# Output of a DFT surrogate for possibly hypothetical materials (not first-principles results)

Calculations on Hf<sub>5</sub>Al<sub>3</sub>C (space group P6<sub>3</sub>/mcm, No. 193) with ML-HSE06 yield an estimated band gap E<sub>g</sub> of 0.0 eV.
With ML-r2SCAN, we obtain for Ni<sub>8</sub>Ga<sub>2</sub>Ge (space group C2/m, No. 12) a B<sub>0</sub> of 197 GPa.